ML-r2SCAN predicts that a-Si₃₀.₈Sc₇.₇O₃₈.₁N₂₃.₄ (remark: a learned potential made the glass) has an energy of formation of -2.27 eV atom⁻¹.
ML-r2SCAN gives amorphous Si55Al33Ta12 oxynitride with 18% N (remark: a learned potential made the glass) an energy of formation of -2.57 eV atom⁻¹.
ML-r²SCAN+D3 gives glassy Sb13Ge21Se40Ga26 (remark: a learned potential made the glass) an energy of formation of -0.29 eV atom⁻¹.
ML-r2SCAN predicts that amorphous Mg63Sb37 oxynitride with 32% N (remark: a learned potential made the glass) has an energy of formation of -1.80 eV atom⁻¹.
ML-r²SCAN+D3 gives amorphous Sb51Te23Se26 (remark: a learned potential made the glass) an energy of formation of -0.06 eV atom⁻¹.
ML-r²SCAN+D3 gives amorphous Ge20S69Te11 (remark: a learned potential made the glass) an energy of formation of -0.11 eV atom⁻¹.
ML-r2SCAN gives glassy 87GeO2-9.6Al2O3-3.4La2O3 (mol%) (remark: a learned potential made the glass) an energy of formation of -2.35 eV atom⁻¹.
ML-r²SCAN+D3 gives glassy Ga12Ge88 (remark: a learned potential made the glass) an energy of formation of -0.20 eV atom⁻¹.
ML-r2SCAN predicts that amorphous As42Ti30Ta28 oxide (remark: a learned potential made the glass) has an energy of formation of -2.48 eV atom⁻¹.
ML-r²SCAN+D3 predicts that glassy Ga30Sb38Se32 (remark: a learned potential made the glass) has an energy of formation of -0.29 eV atom⁻¹.
ML-r²SCAN+D3 gives glassy Ge19Si32As7Se42 (remark: a learned potential made the glass) an energy of formation of -0.15 eV atom⁻¹.
ML-r²SCAN+D3 predicts that glassy Ge12Ta10Te43Se35 (remark: a learned potential made the glass) has an energy of formation of -0.14 eV atom⁻¹.
ML-r2SCAN gives glassy 46.9SiO2-41.3TiO2-11.7Y2O3 (mol%) (remark: a learned potential made the glass) an energy of formation of -3.15 eV atom⁻¹.
ML-r²SCAN+D3 predicts that glassy Sb5Ge4Se91 (remark: a learned potential made the glass) has an energy of formation of 0.04 eV atom⁻¹.
ML-r²SCAN+D3 gives glassy As19Si2S79 (remark: a learned potential made the glass) an energy of formation of -0.02 eV atom⁻¹.
ML-r²SCAN+D3 gives glassy Ge19Sb8Se73 (remark: a learned potential made the glass) an energy of formation of -0.13 eV atom⁻¹.